Approximate values from a learned model for real and hypothetical materials (not simulated directly)

When Se₄Al₁₁ [P1̄, #2] is calculated with ML-r²SCAN, the E_f is -0.3 eV per atom.